| Crystal | Symmetry | Method | Bulk modulus K [GPa] |
|---|---|---|---|
| monoclinic Mn₄O₇ | P2/m | ML-r²SCAN | 164 |
| monoclinic K₃BiP₂O₈ | P2₁/m | ML-r²SCAN | 49 |